Surrogate-model predictions

monoclinic HfO2, Al on Hf's site next to Mn on Hf's site
functional: ML-estimated HSE06
fixed-charge binding energy (q = +2): 0.59 eV